Estimates, from a fitted model

# ML-estimated elastic modulus [GPa]; ML-estimated bulk modulus [GPa]; ML-estimated volume per atom V₀ [Å³]; ML-estimated Debye characteristic temperature [K]
Dy₃Nb₀.₁₈Ta₀.₈₂O₇ 210 148 13.28 420
Fe₂Hf₀.₄Ti₀.₆ 210 186 13.48 420
BaSbW2Se8 34 27.8 27.6 160
Pd₂NbZnSb₂ 110 111 19.21 240
PtFeTi₂S₂ 180 147 14.62 360
Ta₀.₇₅Nb₀.₂₅N₀.₉₈ 540 345 10.70 560
TaScSe₂O₈ 90 51 13.74 340
Mg₂W 120 82 19.08 320
Sc₀.₇₇Yb₁.₂₃Si₂S₇ 67 53 22.0 300
Ta0.84V0.16C 512 335 10.78 600
Fe₄Al₁₂Mg₅Ho₅Si₆ 160 96 17.11 440
MnSn₀.₁₃₃₃Sb₀.₀₃₃₃Ge₀.₁₆₆₇C₀.₃₃₃₃ 190 125 12.40 410
Hf₀.₂₈Ta₀.₇₂C₀.₉₄ 500 314 11.33 580
Ag₃Gd₂ (Ia3̄) 66 67 23.0 190
Nb₀.₆Ta₁.₄SnC 220 195 15.42 310
Ti₀.₉₉In₀.₀₁ 120 105 17.66 410
Ni₀.₂Cu₀.₈ 150 152 11.55 360
Sr₃Ga₂Ge₄O₁₄ (strontium gallogermanate) 130 106 13.08 440
Si₃Ge₅ 140 82 21.6 440
Zr₂YSi₂ 180 108 20.2 410
K0.96Na0.04O3Ta 300 189 12.78 510
Ta₀.₃Pd₀.₇ (Fm3̄m) 240 219 15.27 320
As0.01Au0.99 70 172 16.95 160
RhCo₄Al₅ 260 173 12.10 590